Estimated by a model fitted to DFT

formula  theory  remark  ideal work of separation [J m⁻²]
Fm-3m Au(110) on Pm-3m BaNbO3(100)  estimated r2SCAN+rVV10  -  1.82
Cr(110) on MoN(10−11) (δ-MoN structure)  estimated r2SCAN+rVV10  this method has passed no lab check, and failed one on pairs that react  4.02
Cu2ZnSiTe4(001) (I-42m) on Nb2Se9(001) (P-1)  estimated r2SCAN+rVV10  -  0.58
TiN(001) on a La2SiO5(−101) substrate  estimated r2SCAN+rVV10  this method failed a lab check: a work of adhesion's change between two substrates  1.05
R-3m KDyS2(10-14) on Pnma LaYO3(100)  estimated r2SCAN+rVV10  -  1
P6/mmm YGa2(0001) on Pm-3m NbO(100)  estimated r2SCAN+rVV10  -  2.73
LiGa(110) (Fd-3m) on Li(111) (Im-3m)  estimated r2SCAN+rVV10  -  1.27
MoGe2(001) (Pnma) on C(110) (Fd-3m)  estimated r2SCAN+rVV10  this method failed a lab check: work of separation  3.89
P-3m1 Nd2O2Se(0001) on Pnnm Bi2O2S(021)  estimated r2SCAN+rVV10  -  0.79
Fm-3m NiSi2(110) on Pnma SrTa2O6(001)  estimated r2SCAN+rVV10  this method failed a lab check: work of separation  1.19
Pnma Ir2Si(010) on Fm-3m ScAs(100)  estimated r2SCAN+rVV10  -  2.27
HfIr3(111) (Pm-3m) on SiO2(10-10) (P3221)  estimated r2SCAN+rVV10  this method failed a lab check: work of separation  3.22
Pm-3n V3Sb(110) on P-43m Cu3NbSe4(110)  estimated r2SCAN+rVV10  this method failed a lab check: work of separation  2.96
Fe3O4(111) (Fd-3m) on Ba2ZrO4(001) (I4/mmm)  estimated r2SCAN+rVV10  this method failed a lab check: work of separation  1.27
W2C(010) (Pbcn) on Zr9S2(101) (I41/amd)  estimated r2SCAN+rVV10  -  4.83
Li(111) (Im-3m) on Re(0001) (P63/mmc)  estimated r2SCAN+rVV10  -  2.52
LaRh(001) (Cmcm) on CdBr2(0001) (P63mc)  estimated r2SCAN+rVV10  this method failed a lab check: work of separation  0.69
Ti3AlC(111) (Pm-3m) on HoHg(110) (Pm-3m)  estimated r2SCAN+rVV10  -  2.93
YH2(110) (Fm-3m) on Ta3B2(110) (P4/mbm)  estimated r2SCAN+rVV10  -  2.51
R-3c GaF3(01-12) on Fdd2 Au2O3(110)  estimated r2SCAN+rVV10  -  1.2
MnAl(001) (P4/mmm) on Zr5Te6(10-11) (P-3m1)  estimated r2SCAN+rVV10  -  1.65
TiRu(111) (Pm-3m) on ZrSi2(021) (Cmcm)  estimated r2SCAN+rVV10  -  4.6
Ti2GaC(0001) (P63/mmc) on ZnGeP2(101) (I-42d)  estimated r2SCAN+rVV10  this method failed a lab check: work of separation  3.3
I4/m CsAgO(110) on Immm LiC(101)  estimated r2SCAN+rVV10  -  0.72